Estimates for ideal, clean interfaces

ML-estimated r²SCAN+rVV10 run on palladium monotelluride (10-10) with a TbMg(100) overlayer finished: work per unit area to separate the interface into two free surfaces = 2.96 J m-2
ML-estimated r²SCAN+rVV10 run on Fm-3m Co2FeAl(111) on Pnma BaSi2O5(100) (remark: this method failed a lab check: work of separation) finished: work per unit area to separate the interface into two free surfaces = 0.25 J m-2
ML-estimated r²SCAN+rVV10 run on strontium(10-10) with a palladium monogermanide (101) overlayer finished: work per unit area to separate the interface into two free surfaces = 2.18 J m-2
ML-estimated r²SCAN+rVV10 run on YCuS2(100) with a Hf2Te(100) overlayer (remark: this method failed a lab check: work of separation) finished: work per unit area to separate the interface into two free surfaces = 0.91 J m-2
ML-estimated r²SCAN+rVV10 run on yttrium scandate (001) with a tungsten disilicide (001) overlayer (remark: this method failed a lab check: work of separation) finished: work per unit area to separate the interface into two free surfaces = 2.22 J m-2
ML-estimated r²SCAN+rVV10 run on Nb6C5(021) with a rhenium(0001) overlayer finished: work per unit area to separate the interface into two free surfaces = 4.17 J m-2
ML-estimated r²SCAN+rVV10 run on barium zinc fluoride (010) with a hafnium(10-11) overlayer (remark: this method failed a lab check: work of separation) finished: work per unit area to separate the interface into two free surfaces = 1.17 J m-2
ML-estimated r²SCAN+rVV10 run on lithium iodide (100) with a tantalum arsenide (001) overlayer (remark: this method failed a lab check: work of separation) finished: work per unit area to separate the interface into two free surfaces = 0.79 J m-2
ML-estimated r²SCAN+rVV10 run on dicalcium germanide (100) with a BaMg2Sb2(10-11) overlayer finished: work per unit area to separate the interface into two free surfaces = 0.95 J m-2
ML-estimated r²SCAN+rVV10 run on ruthenium disulfide (100) with a perovskite calcium stannate (010) overlayer finished: work per unit area to separate the interface into two free surfaces = 1.26 J m-2
ML-estimated r²SCAN+rVV10 run on Pnma Ni3B(010) on P4/mmm BaNb7O9(001) finished: work per unit area to separate the interface into two free surfaces = 2.16 J m-2
ML-estimated r²SCAN+rVV10 run on RuGe(100) with an AlGaN2(010) [wurtzite (10-10)] overlayer finished: work per unit area to separate the interface into two free surfaces = 2.31 J m-2
ML-estimated r²SCAN+rVV10 run on P2/c ScTaO4(010) on R-3c ScBO3(10-11) finished: work per unit area to separate the interface into two free surfaces = 1.42 J m-2
ML-estimated r²SCAN+rVV10 run on calcium chromate (100) with an aluminum nitride (10-10) overlayer finished: work per unit area to separate the interface into two free surfaces = 0.95 J m-2
ML-estimated r²SCAN+rVV10 run on tin(101) with a tantalum trisulfide (10-1) overlayer finished: work per unit area to separate the interface into two free surfaces = 0.4 J m-2
ML-estimated r²SCAN+rVV10 run on lanthanum oxyfluoride (101) with a rhombohedral alumina(0001) overlayer finished: work per unit area to separate the interface into two free surfaces = 1.69 J m-2
ML-estimated r²SCAN+rVV10 run on Cr5B3(112) with an yttrium monosilicide (010) overlayer finished: work per unit area to separate the interface into two free surfaces = 3.1 J m-2
ML-estimated r²SCAN+rVV10 run on Zr2Se(100) with a rhodium(100) overlayer finished: work per unit area to separate the interface into two free surfaces = 3.92 J m-2
ML-estimated r²SCAN+rVV10 run on YRh2(110) with a Ni2In3(10-10) overlayer finished: work per unit area to separate the interface into two free surfaces = 3.19 J m-2
ML-estimated r²SCAN+rVV10 run on I41md NbP(101) on Fm-3m YPo(100) finished: work per unit area to separate the interface into two free surfaces = 2.39 J m-2
ML-estimated r²SCAN+rVV10 run on YAg(100) with a trinickel diselenide (10-11) overlayer finished: work per unit area to separate the interface into two free surfaces = 3.04 J m-2
ML-estimated r²SCAN+rVV10 run on palladium(111) on tungsten disilicide (110) (molybdenum disilicide structure) (remark: this method has passed no lab check, and failed one on pairs that react) finished: reversible work per unit area to separate the interface into two free surfaces = 4.26 J m-2
ML-estimated r²SCAN+rVV10 run on Fm-3m NdSe(100) on P4/nmm ZrS(001) finished: work per unit area to separate the interface into two free surfaces = 0.91 J m-2
ML-estimated r²SCAN+rVV10 run on hafnium(0001) on tantalum monoboride (101) (CrB structure) (remark: this method has passed no lab check, and failed one on pairs that react) finished: reversible work per unit area to separate the interface into two free surfaces = 4.3 J m-2
ML-estimated r²SCAN+rVV10 run on Fm-3m Pd(110) on P-4m2 HgCdTe2(112) [zincblende (110)] (remark: this method failed a lab check: work of separation) finished: work per unit area to separate the interface into two free surfaces = 2.35 J m-2
ML-estimated r²SCAN+rVV10 run on ErMg(100) with a tantalum nitride (10-10) [P-6m2] overlayer finished: work per unit area to separate the interface into two free surfaces = 3.29 J m-2
ML-estimated r²SCAN+rVV10 run on lanthanum vanadate (010) with a dihafnium sulfide (10-12) overlayer (remark: this method failed a lab check: work of separation) finished: work per unit area to separate the interface into two free surfaces = 2.23 J m-2
ML-estimated r²SCAN+rVV10 run on zirconium monogermanide (110) with an iron platinum (001) overlayer finished: work per unit area to separate the interface into two free surfaces = 3.88 J m-2
ML-estimated r²SCAN+rVV10 run on technetium(10-10) with a BaAg2(011) overlayer finished: work per unit area to separate the interface into two free surfaces = 2.32 J m-2
ML-estimated r²SCAN+rVV10 run on I-42d AgAlSe2(101) on Fm-3m PbSe(110) finished: work per unit area to separate the interface into two free surfaces = 0.67 J m-2
ML-estimated r²SCAN+rVV10 run on indium monosulfide (101) with a TiW(111) [bcc (111)] overlayer (remark: this method failed a lab check: work of separation) finished: work per unit area to separate the interface into two free surfaces = 3.01 J m-2
ML-estimated r²SCAN+rVV10 run on SrPd2(100) with a LaMg3(100) overlayer finished: work per unit area to separate the interface into two free surfaces = 2.53 J m-2